ML estimates for real and hypothetical materials:

ML-r2SCAN+rVV10 predicts that amorphous silicon tantalum zirconium oxide (Si$_{0.67}$Ta$_{0.18}$Zr$_{0.15}$O$_{2.09}$) (remark: a learned potential made the glass) has a Young's modulus of 68 GPa. ML-r2SCAN+rVV10 gives amorphous bismuth tellurium aluminum oxide (Bi$_{0.43}$Te$_{0.36}$Al$_{0.21}$O$_{1.68}$) (remark: a learned potential made the glass) a Young's modulus of 49.4 GPa.